Machine-learning estimates, not calculations

{"formula": "I4/mmm La2BiO2(101) deposited on Fm-3m hafnium nitride (100)", "xc": "ML-predicted r2SCAN+rVV10", "work of interfacial separation [J m-2]": 1.5}